Estimated by a model fitted to DFT

{"compound": "Nb₃Te(100) on CaWO₄(001)", "method": "ML-estimated r2SCAN+rVV10", "remark": "this method failed a lab check: work of separation", "work of separation W_sep [J/m^2]": 1.71}
{"compound": "Pm-3m HoTl(110) on P4/mmm FePt(101)", "method": "ML-estimated r2SCAN+rVV10", "work of separation W_sep [J/m^2]": 3.06}
{"compound": "PdCu₃(111) on HfSiS(001)", "method": "ML-estimated r2SCAN+rVV10", "work of separation W_sep [J/m^2]": 1.17}
{"compound": "Ru(10-10) on NbB(111)", "method": "ML-estimated r2SCAN+rVV10", "work of separation W_sep [J/m^2]": 5.5}
{"compound": "Pm-3m TbHg(111) on R-3m Y2C(0001)", "method": "ML-estimated r2SCAN+rVV10", "work of separation W_sep [J/m^2]": 1.96}
{"compound": "P63/mmc ZrNi3(10-10) on I41/a AgTcO4(101)", "method": "ML-estimated r2SCAN+rVV10", "remark": "this method failed a lab check: work of separation", "work of separation W_sep [J/m^2]": 2.68}
{"compound": "P6/mmm BaAg5(10-10) on P-3m1 SrZn2P2(0001)", "method": "ML-estimated r2SCAN+rVV10", "remark": "this method failed a lab check: work of separation", "work of separation W_sep [J/m^2]": 1.09}
{"compound": "Nb(111) on Pt₂Si(100)", "method": "ML-estimated r2SCAN+rVV10", "work of separation W_sep [J/m^2]": 4.27}
{"compound": "TbMg(100) on NdCd(100)", "method": "ML-estimated r2SCAN+rVV10", "work of separation W_sep [J/m^2]": 2.53}
{"compound": "CuAu₃(100) on LaCuOSe(102)", "method": "ML-estimated r2SCAN+rVV10", "remark": "this method failed a lab check: work of separation", "work of separation W_sep [J/m^2]": 1.44}
{"compound": "C2/c Cu6Sn5(110) on R32 Ni3Se2(10-11)", "method": "ML-estimated r2SCAN+rVV10", "work of separation W_sep [J/m^2]": 1.19}
{"compound": "Ba₂TiO₄(001) on BaMg₂Bi₂(10-11)", "method": "ML-estimated r2SCAN+rVV10", "work of separation W_sep [J/m^2]": 0.93}
{"compound": "Fe₂B(101) on YSF(0001)", "method": "ML-estimated r2SCAN+rVV10", "remark": "this method failed a lab check: work of separation", "work of separation W_sep [J/m^2]": 0.74}
{"compound": "P63/mmc Ti2InN(0001) on Pm-3m MgPd(110)", "method": "ML-estimated r2SCAN+rVV10", "work of separation W_sep [J/m^2]": 3.39}
{"compound": "Pnma Pd3B(001) on Fm-3m LuS(100)", "method": "ML-estimated r2SCAN+rVV10", "work of separation W_sep [J/m^2]": 2.43}
{"compound": "P-6m2 WC(10-10) on Fm-3m PbSe(111)", "method": "ML-estimated r2SCAN+rVV10", "remark": "this method failed a lab check: work of separation", "work of separation W_sep [J/m^2]": 0.98}
{"compound": "VRh₃(100) on tetragonal HfO₂(100)", "method": "ML-estimated r2SCAN+rVV10", "remark": "this method failed a lab check: work of separation", "work of separation W_sep [J/m^2]": 2.23}
{"compound": "RhSi(110) on CoSn(0001)", "method": "ML-estimated r2SCAN+rVV10", "work of separation W_sep [J/m^2]": 3.64}
{"compound": "Ta₂C(0001) on Mo₂GaC(0001)", "method": "ML-estimated r2SCAN+rVV10", "work of separation W_sep [J/m^2]": 6.82}
{"compound": "BaAg₂(011) on Ti(0001)", "method": "ML-estimated r2SCAN+rVV10", "work of separation W_sep [J/m^2]": 1.99}
{"compound": "Ni₃Si(110) on Ni₃Se₂(10-11)", "method": "ML-estimated r2SCAN+rVV10", "work of separation W_sep [J/m^2]": 2.51}
{"compound": "TaN(10-10) (P-62m) on ZrS(001)", "method": "ML-estimated r2SCAN+rVV10", "work of separation W_sep [J/m^2]": 1.99}
{"compound": "LaTe(100) on Rb₂O(110)", "method": "ML-estimated r2SCAN+rVV10", "remark": "this method failed a lab check: work of separation", "work of separation W_sep [J/m^2]": 1.17}
{"compound": "P21/m Nb2Se3(10-1) on F-43m ScNiBi(110)", "method": "ML-estimated r2SCAN+rVV10", "remark": "this method failed a lab check: work of separation", "work of separation W_sep [J/m^2]": 0.88}
{"compound": "cubic C(100) on KErS₂(10-11)", "method": "ML-estimated r2SCAN+rVV10", "work of separation W_sep [J/m^2]": 1.38}
{"compound": "P63/mmc Tl(10-10) on Im-3m Na(110)", "method": "ML-estimated r2SCAN+rVV10", "work of separation W_sep [J/m^2]": 0.8}
{"compound": "I4/mmm TiAl3(112) on Pm-3n Nb3Sn(100)", "method": "ML-estimated r2SCAN+rVV10", "work of separation W_sep [J/m^2]": 3.54}
{"compound": "anti-rutile-type Ti₂N(110)/Pt₃Sn(111) interface", "method": "ML-estimated r2SCAN+rVV10", "remark": "this method has passed no lab check, and failed one on pairs that react", "work of separation W_sep [J/m^2]": 3.94}
{"compound": "PdHg(111) on InP(110)", "method": "ML-estimated r2SCAN+rVV10", "remark": "this method failed a lab check: work of separation", "work of separation W_sep [J/m^2]": 1.57}
{"compound": "Ta₂Si(211) on LaMg₂(100)", "method": "ML-estimated r2SCAN+rVV10", "work of separation W_sep [J/m^2]": 2.52}
{"compound": "Th(111) on TaSi₂(0001)", "method": "ML-estimated r2SCAN+rVV10", "work of separation W_sep [J/m^2]": 3.24}
{"compound": "TaN(10-10) (P-62m) on Sr₃P₂O₈(01-15)", "method": "ML-estimated r2SCAN+rVV10", "remark": "this method failed a lab check: work of separation", "work of separation W_sep [J/m^2]": 1.59}